ML-hybrid DFT (HSE06) gives GaCu3RhF12 in Cmc2_1, #36 a high-frequency dielectric constant of 2.58.
ML-hybrid DFT (HSE06) gives BaCa2MgS4 in Cmcm, #63 a high-frequency dielectric constant of 4.36.
ML-DFT (r2SCAN) gives PdSi3P2 in P1, #1 a high-frequency dielectric constant of 20.2.
ML-hybrid DFT (HSE06) predicts that Mg3Zr4Si4SnO20 in Cmcm, #63 has a high-frequency dielectric constant of 3.47.
ML-DFT (r2SCAN) predicts that Ag2BeGeS4 in I-42m, #121 has an ε∞ (r2SCAN) of 6.39.
ML-DFT (r2SCAN) gives K2AgAlP2 in Ibam, #72 an ε∞ (r2SCAN) of 6.58.
ML-hybrid DFT (HSE06) predicts that Mn4Fe2HgMoO12 in C2 has a high-frequency dielectric constant of 6.13.
ML-hybrid DFT (HSE06) gives Cl(PoO3)F in P21/c a high-frequency dielectric constant of 3.67.
ML-r2SCAN and PBEsol+U gives TaNbAl8O16 in P4/mmm a high-frequency dielectric constant of 4.00.
ML-hybrid DFT (HSE06) gives double perovskite Ca2CoWO6 a high-frequency dielectric constant of 4.40.
ML-DFT (r2SCAN) gives PbLa2PdO5 in P4/mbm an ε∞ (r2SCAN) of 6.17.
ML-hybrid DFT (HSE06) gives Sc2GeSe4 in C2/m, #12 a high-frequency dielectric constant of 10.1.